Machine-learning estimates, not calculations

{"formula": "diamond (C)", "case": "Sc in place of one C atom next to a Li atom at an interstitial site", "xc": "ML-estimated HSE06", "binding energy with the Fermi level at mid-gap [eV]": 2.66}
{"formula": "bulk 2H-MoS2", "case": "Ba_Mo-Na_i complex", "xc": "ML-HSE06", "remark": "shallow levels aren't counted", "+1/0 thermodynamic level (from VBM) [eV]": 0.16}
{"formula": "cubic ZnS", "case": "substitutional Si on the Zn sublattice beside Na on the Zn site", "xc": "ML-predicted HSE06", "binding energy (Fermi level at mid-gap) [eV]": 1.04}
{"formula": "c-In2O3", "case": "complex of N on the O site and substitutional Na on the In sublattice", "xc": "surrogate HSE06", "remark": "shallow levels aren't counted", "+1/0 level below the conduction band minimum [eV]": 0.3}
{"formula": "SiGe", "sg": "F-43m", "case": "interstitial Co atoms [0], ordered zinc-blende", "xc": "surrogate r2SCAN", "rate-limiting migration barrier [eV]": 0.42}
{"formula": "monoclinic ZrO2", "case": "Ta on Zr's site next to interstitial K", "xc": "ML-predicted HSE06", "binding energy for E_F pinned at the conduction band's bottom [eV]": 0.32}
{"formula": "α-Al2O3", "case": "interstitially diffusing Mn in charge state +2", "xc": "surrogate r2SCAN", "migration barrier [eV]": 3.51}
{"formula": "silicon", "case": "Cr_i interstitial beside an antimony atom occupying a silicon site", "xc": "ML-estimated HSE06", "defect-pair binding energy for Sb_Si(+1) + Cr_i(0) → Sb_Si–Cr_i(+1) [eV]": 0.08}
{"formula": "beta-Ga2O3", "sg": "C2/m", "case": "Mo on Ga's site next to interstitial Cl", "xc": "ML-HSE06", "remark": "shallow levels aren't counted", "transition level for +1/0 relative to the VBM [eV]": 2.94}
{"formula": "HfO2", "case": "interstitially diffusing Br, q = +3, monoclinic", "xc": "surrogate HSE06", "migration barrier [eV]": 2.34}
{"formula": "zinc-blende CdTe", "case": "Sc on Cd's site next to interstitial Ni", "xc": "surrogate HSE06", "binding energy (positive if they attract) (Sc_Cd(+1) + Ni_i(0) → Sc_Cd–Ni_i(+1)) [eV]": 0.11}
{"formula": "2H-WSe2", "case": "As on W's site next to P on Se's site", "xc": "ML-predicted HSE06", "binding energy for As_W(0) + P_Se(-1) → As_W–P_Se(-1) [eV]": 0.1}
{"formula": "wurtzite GaN", "sg": "P63mc", "case": "complex of substitutional W on the Ga site and one Zn atom in place of a host Ga atom at nearest-neighbour separation", "xc": "ML-HSE06", "fixed-charge binding energy for W_Ga(+2) + Zn_Ga(-1) → W_Ga–Zn_Ga(+1) [eV]": 1.04}
{"formula": "β-Si3N4", "case": "C_Si-Na_i complex", "xc": "ML-HSE06", "binding energy in the neutral charge state [eV]": 2.81}
{"formula": "wurtzite AlN", "sg": "P63mc", "case": "1NN complex of a single O interstitial with substitutional Si on the Al site", "xc": "ML-estimated HSE06", "binding energy (positive if they attract) (Si_Al(+1) + O_i(-2) → Si_Al–O_i(-1)) [eV]": 1.12}
{"formula": "BN", "sg": "F-43m", "case": "As on N's site next to C on N's site", "xc": "ML-HSE06", "binding energy (positive if they attract) (As_N(+1) + C_N(0) → As_N–C_N(+1)) [eV]": 1.54}